According to ML-r²SCAN with HSE06 band edges, PtSn on an AlGaAs₂ (001) substrate (remark: this method failed a lab check) has an electron barrier of 0.99 eV.
According to ML-r²SCAN with HSE06 band edges, YRh on a diamond (100) substrate (remark: this method failed a lab check) has an electron barrier of 4.45 eV.
According to ML-r²SCAN with HSE06 band edges, CoSi₂ on a β-Ga₂O₃ (001) substrate (remark: this method failed a lab check) has an electron barrier of 0.45 eV.
According to ML-r²SCAN with HSE06 band edges, Ag₃Sb on a β-Ga₂O₃ (010) substrate (remark: this method failed a lab check) has an electron barrier of 1.14 eV.
At the ML-r²SCAN with HSE06 band edges level, YIn₃ on a 3C-SiC (110) substrate (remark: this method failed a lab check) shows an electron barrier of 0.70 eV.
According to ML-r²SCAN with HSE06 band edges, Y5Si3 on InP(001) (remark: this method failed a lab check) has an electron barrier of 0.11 eV.
At the ML-r²SCAN with HSE06 band edges level, ZrNi2Ga on AlGaN2(10-10) (remark: this method failed a lab check) shows an electron barrier of 1.76 eV.
At the ML-r²SCAN with HSE06 band edges level, YZn₁₂ on an AlGaSb₂ (110) substrate (remark: this method failed a lab check) shows an electron barrier of 0.43 eV.
At the ML-r²SCAN with HSE06 band edges level, VSn2 on ZnO(0001) (remark: this method failed a lab check) shows an electron barrier of -0.57 eV.
At the ML-r²SCAN with HSE06 band edges level, Y₂In on a β-Ga₂O₃ (100) substrate (remark: this method failed a lab check) shows an electron barrier of 0.06 eV.
According to ML-r²SCAN with HSE06 band edges, RuGa on an AlP (001) substrate (remark: this method failed a lab check) has an electron barrier of 0.81 eV.
At the ML-r²SCAN with HSE06 band edges level, V on a diamond (110) substrate (remark: this method failed a lab check) shows an electron barrier of 4.32 eV.
At the ML-r²SCAN with HSE06 band edges level, CaSi on GaN(0001) (remark: this method failed a lab check) shows an electron barrier of 0.43 eV.
At the ML-r²SCAN with HSE06 band edges level, SrVO₃ on a Si (111) substrate (remark: this method failed a lab check) shows an electron barrier of 0.50 eV.
According to ML-r²SCAN with HSE06 band edges, GdB₆ on a GaAs (110) substrate (remark: this method failed a lab check; 4f levels left out) has an electron barrier of 0.44 eV.
According to ML-r²SCAN with HSE06 band edges, Ti₃Cu₄ on an AlGaN₂ (0001̄) substrate (remark: this method failed a lab check) has an electron barrier of 1.40 eV.
According to ML-r²SCAN with HSE06 band edges, CoAl on 6H-SiC(000-1) (remark: this method failed a lab check) has an electron barrier of 0.88 eV.
At the ML-r²SCAN with HSE06 band edges level, Sb on AlGaN2(0001) (remark: this method failed a lab check) shows an electron barrier of 1.30 eV.
According to ML-r²SCAN with HSE06 band edges, AuPb₃ on a diamond (111) substrate (remark: this method failed a lab check) has an electron barrier of 4.03 eV.
According to ML-r²SCAN with HSE06 band edges, NbPd₃ on a GaN (0001̄) substrate (remark: this method failed a lab check) has an electron barrier of 1.09 eV.
According to ML-r²SCAN with HSE06 band edges, Lu₃Si₅ on a ZnSe (001) substrate (remark: this method failed a lab check) has an electron barrier of 0.62 eV.
According to ML-r²SCAN with HSE06 band edges, YAg on an AlGaN₂ (101̄0) substrate (remark: this method failed a lab check) has an electron barrier of 1.68 eV.
According to ML-r²SCAN with HSE06 band edges, TiOs on a GaN (0001) substrate (remark: this method failed a lab check) has an electron barrier of 0.33 eV.
According to ML-r²SCAN with HSE06 band edges, ErH₂ on an α-Ga₂O₃ (0001) substrate (remark: this method failed a lab check; 4f levels left out) has an electron barrier of -0.02 eV.
According to ML-r²SCAN with HSE06 band edges, Ta₂Ni on an InGaAs₂ (001) substrate (remark: this method failed a lab check) has an electron barrier of 0.02 eV.
At the ML-r²SCAN with HSE06 band edges level, HfSi on an AlN (0001) substrate (remark: this method failed a lab check) shows an electron barrier of 2.54 eV.
At the ML-r²SCAN with HSE06 band edges level, Ir₂Si on a β-Ga₂O₃ (001) substrate (remark: this method failed a lab check) shows an electron barrier of 0.51 eV.
According to ML-r²SCAN with HSE06 band edges, Mo₃Si on an InAlAs₂ (001) substrate (remark: this method failed a lab check) has an electron barrier of 0.57 eV.
According to ML-r²SCAN with HSE06 band edges, Pt₃Pb on a Ge (111) substrate (remark: this method failed a lab check) has an electron barrier of 0.71 eV.
At the ML-r²SCAN with HSE06 band edges level, V₃B₂ on a Si (110) substrate (remark: this method failed a lab check) shows an electron barrier of 0.49 eV.
At the ML-r²SCAN with HSE06 band edges level, Nb on a F-terminated diamond (110) substrate (remark: this method failed a lab check) shows an electron barrier of 0.96 eV.
At the ML-r²SCAN with HSE06 band edges level, Ni₂In on a GaP (110) substrate (remark: this method failed a lab check) shows an electron barrier of 1.31 eV.